These calculated values have been blurred a little, so none is exact

wurtzite GaN [P63mc], Sn on Ga's site next to interstitial N; approximate HSE; binding energy (positive if they attract) (Sn_Ga(+1) + N_i(+1) → Sn_Ga–N_i(+2)) -0.47 eV
diamond cubic elemental silicon, Zn–F complex (Zn$_\text{Si}$–F$_\text{i}$); approximate HSE; binding energy (positive if they attract) (Zn_Si(-2) + F_i(+1) → Zn_Si–F_i(-1)) 1.75 eV
monoclinic HfO2 [P21/c], N on O's site next to interstitial F; approximate HSE (remark: N_O–F_i can rearrange into a lower defect; F_i can rearrange into a lower defect); binding energy (positive if they attract) (N_O(-1) + F_i(-1) → N_O–F_i(-2)) -0.19 eV
monoclinic zirconium oxide, Al–Ca complex (Al$_\text{Zr}$–Ca$_\text{Zr}$); approximate HSE; binding energy (positive if they attract) (Fermi level at the conduction band's bottom) 0.43 eV